fcc Au, isolated Sc solute atom by ML-DFT-r2SCAN -> enthalpy of dissolution of the solute from its elemental form -2.52 eV
Hf (P6/mmm), dilute Cu solute by ML-DFT-r2SCAN -> enthalpy of dissolution of the solute from its elemental form 0.66 eV
Ru (P6$_{3}$/mmc), isolated Mo solute atom by ML-DFT-r2SCAN -> enthalpy of dissolution of the solute from its elemental form -0.24 eV
face-centered cubic Ag, isolated Sn solute atom by ML-DFT-r2SCAN -> enthalpy of dissolution of the solute from its elemental form 0.04 eV